{"formula": "MgTiPdCu", "sg": "F-43m, No. 216", "xc": "ML-r2SCAN meta-GGA", "L* (CIELAB colour)": 76}
{"formula": "Ce₂Mo₂C₃", "sg": "C2/m, No. 12", "xc": "ML-r2SCAN meta-GGA", "L* (CIELAB colour)": 75}
{"formula": "Re₆Pd₂Pt₂₂Au₃", "sg": "Imm2, No. 44", "xc": "ML-r2SCAN meta-GGA", "L* (CIELAB colour)": 85}
{"formula": "HfZrIr₂Cu", "sg": "I-4m2, No. 119", "xc": "ML-r2SCAN meta-GGA", "L* (CIELAB colour)": 76}
{"formula": "Mg₄Fe₂Ga₅", "sg": "P2/m, No. 10", "xc": "ML-r2SCAN meta-GGA", "L* (CIELAB colour)": 86}
{"formula": "Ba₁₆Y₈Sn₂₁Pd₃₂Rh₃", "sg": "P4/mmm, No. 123", "xc": "ML-r2SCAN meta-GGA", "L* (CIELAB colour)": 74}
{"formula": "Sc₂PdNi", "sg": "P4/mmm, No. 123", "xc": "ML-r2SCAN meta-GGA", "L* (CIELAB colour)": 68}
{"formula": "Al₉Cu₉Te₅Se₅", "sg": "P-3m1, No. 164", "xc": "ML-r2SCAN meta-GGA", "L* (CIELAB colour)": 64}
{"formula": "ScCa2Pd2Mn7", "sg": "R-3m", "xc": "ML-r2SCAN meta-GGA", "L* (CIELAB colour)": 77}
{"formula": "Sr₆La₄Mg₂In₇Te₁₉", "sg": "Pm, No. 6", "xc": "ML-r2SCAN+rVV10", "L* (CIELAB colour)": 64}
{"formula": "ordered Ca₀.₂₅Sr₀.₇₅Mg₂", "sg": "R3m, No. 160", "xc": "ML-r2SCAN meta-GGA", "L* (CIELAB colour)": 90}
{"formula": "TaRh₂Mn₃", "sg": "P4/mmm, No. 123", "xc": "ML-r2SCAN meta-GGA", "L* (CIELAB colour)": 80}
{"formula": "BaLa₆RhSe₈", "sg": "P-6, No. 174", "xc": "ML-r2SCAN+rVV10", "L* (CIELAB colour)": 53}
{"formula": "TiPt₂Zn₂", "sg": "R-3, No. 148", "xc": "ML-r2SCAN meta-GGA", "L* (CIELAB colour)": 78}
{"formula": "MgPt4CuGa2", "sg": "R-3m", "xc": "ML-r2SCAN meta-GGA", "L* (CIELAB colour)": 76}
{"formula": "Sc4Co3Pt", "sg": "P4/nmm", "xc": "ML-r2SCAN meta-GGA", "L* (CIELAB colour)": 73}
{"formula": "TaPo", "sg": "Fm-3m, No. 225", "xc": "ML-r2SCAN+rVV10", "L* (CIELAB colour)": 74}
{"formula": "La₅Ge₂PN", "sg": "P4/mmm, No. 123", "xc": "ML-r2SCAN+rVV10", "L* (CIELAB colour)": 70}
{"formula": "Ca₃Pd₃Ga₈", "sg": "Immm, No. 71", "xc": "ML-r2SCAN meta-GGA", "L* (CIELAB colour)": 81}
{"formula": "La₃Sc₂", "sg": "P4/mmm, No. 123", "xc": "ML-r2SCAN meta-GGA", "L* (CIELAB colour)": 84}
{"formula": "Gd₈Tl₂As₂NO", "sg": "P3m1, No. 156", "xc": "ML-r2SCAN meta-GGA", "L* (CIELAB colour)": 70}
{"formula": "UNi₄Pt", "sg": "P6₃/mmc, No. 194", "xc": "ML-r2SCAN meta-GGA", "L* (CIELAB colour)": 83}
{"formula": "GaSi₄GePt₂", "sg": "Cmmm, No. 65", "xc": "ML-r2SCAN meta-GGA", "L* (CIELAB colour)": 73}
{"formula": "Nb₆Mo", "sg": "C2/m, No. 12", "xc": "ML-r2SCAN meta-GGA", "L* (CIELAB colour)": 81}
{"formula": "CaNiCuSi₂", "sg": "I-4m2, No. 119", "xc": "ML-r2SCAN meta-GGA", "L* (CIELAB colour)": 68}
{"formula": "Zr₂Te", "sg": "P4/nmm, No. 129", "xc": "ML-r2SCAN meta-GGA", "L* (CIELAB colour)": 73}
{"formula": "Zn₂In₁₀Rh", "sg": "Fmmm, No. 69", "xc": "ML-r2SCAN meta-GGA", "L* (CIELAB colour)": 92}
{"formula": "Ti₂Si", "sg": "P-62m, No. 189", "xc": "ML-r2SCAN meta-GGA", "L* (CIELAB colour)": 76}
{"formula": "BaRhSi", "sg": "P6₃mc, No. 186", "xc": "ML-r2SCAN meta-GGA", "L* (CIELAB colour)": 73}
{"formula": "ZnGa₃", "sg": "Cmmm, No. 65", "xc": "ML-r2SCAN meta-GGA", "L* (CIELAB colour)": 96}
{"formula": "Hf₄Sn₂S", "sg": "R-3m, No. 166", "xc": "ML-r2SCAN meta-GGA", "L* (CIELAB colour)": 76}
{"formula": "HfTi7Co12Sn8", "sg": "Immm", "xc": "ML-r2SCAN meta-GGA", "L* (CIELAB colour)": 78}